Estimated by a model fitted to DFT

| formula | functional | work of separation [J/m^2] |
|---|---|---|
| Pnma GeSe(100) covered by I4_1/amd TbPO4(100) | ML-r2SCAN+rVV10 | 0.34 |
| Fm-3m SrCl2(110) covered by R-3m NaErS2(0001) | ML-r2SCAN+rVV10 | 0.52 |